crystal, symmetry, system, method, remark, donor ionization energy (1+/0) [eV]
GaS, P-6m2, Br on S's site, ML-DFT-HSE06, further charges may be stable, 0.66
alpha-BaHf(PO4)2, -, Nb_Hf defect, ML-r2SCAN with HSE06 band edges, further charges may be stable, 3.32
IrSbS, Pbca, Cl on S's site, ML-DFT-HSE06, further charges may be stable, 0.21
orthorhombic CaMgGe, Pnma, Ni_Ge defect, ML-DFT-HSE06, further charges may be stable, 0.44
monoclinic Ba2TcSn2As3P5, C2, Va_As defect, ML-r2SCAN+rVV10 with HSE06 band edges, further charges may be stable, 0.62
Mo2O3(PO4)2, Pnma, interstitial O, ML-r2SCAN with HSE06 band edges, further charges may be stable, 2.27
orthorhombic InAsO3, Pnma, O_As defect, ML-r2SCAN+rVV10 with HSE06 band edges, further charges may be stable, 2.56
tetragonal NaZnP, P4/nmm, Sr_Zn defect, ML-DFT-HSE06, further charges may be stable, 1.88
rhombohedral Lu6MoO12, R-3, Cl_O defect, ML-DFT-HSE06, further charges may be stable, 0.89
Mg2SeS, R3m, interstitial S, ML-DFT-HSE06, further charges may be stable, 3.27
Na2MgGe, P-43m, Al on Mg's site, ML-r2SCAN with HSE06 band edges, further charges may be stable, 0.02
tetragonal KGe3As3, I4122, Sn_As defect, ML-DFT-HSE06, further charges may be stable, 1.16
NaAgMnTe2, P3m1, interstitial Na, ML-DFT-HSE06, further charges may be stable, 0.09
triclinic Ag10Ti4O13, P-1, C_O defect, ML-DFT-HSE06, further charges may be stable, 1.12
orthorhombic NaP, P212121, S_P defect, ML-r2SCAN with HSE06 band edges, further charges may be stable, 0.91
tetragonal ZnAl2HfN4, I-42m, Hf_Al defect, ML-DFT-HSE06, further charges may be stable, 0.14
CdIn4P4Se, R3m, Pd on Cd's site, ML-r2SCAN+rVV10 with HSE06 band edges, further charges may be stable, 1.01
Sr7GeN6, Pbcn, Pt on Ge's site, ML-r2SCAN with HSE06 band edges, further charges may be stable, 0.82
tetragonal Hg4BeS5, I-4, S_i defect, ML-r2SCAN with HSE06 band edges, further charges may be stable, 0.45
monoclinic RbLiMoO4, Cc, F_O defect, ML-DFT-HSE06, further charges may be stable, 2.26
trigonal Ba2SrZn3F12, P-3m1, Br_Ba defect, ML-DFT-HSE06, further charges may be stable, 5.00
hexagonal In2(HPO3)3, P63/m, Ru_P defect, ML-DD-RSH-CAM, further charges may be stable, 4.87
LaNbO4, C2/c, N on O's site, ML-r2SCAN with HSE06 band edges, further charges may be stable, 3.41
tetragonal AgAuF4, I4/mcm, Cl_F defect, ML-r2SCAN with HSE06 band edges, further charges may be stable, 2.46
rhombohedral Mg2BrCl3, R-3m, S_Cl defect, ML-r2SCAN+rVV10 with HSE06 band edges, further charges may be stable, 5.34
monoclinic GaAl3N4, Pm, Si_Ga defect, ML-DFT-HSE06, further charges may be stable, 0.04
orthorhombic ZnBeSe2, Pna21, Ru_Be defect, ML-r2SCAN with HSE06 band edges, further charges may be stable, 2.58
tetragonal CaMg3SiN4, I41/a, P_Si defect, ML-DFT-HSE06, further charges may be stable, 0.16
MgB2C2, P-31m, B on C's site, ML-DFT-HSE06, further charges may be stable, 1.92
Au2O3, Fdd2, F on O's site, ML-DD-RSH-CAM, further charges may be stable, 1.19
monoclinic Al4PbO8, C2/m, F_O defect, ML-DFT-HSE06, further charges may be stable, 0.47
orthorhombic ErMn2Zn3S6, Pnma, Er_Zn defect, ML-DFT-HSE06, further charges may be stable; 4f levels left out, 0.31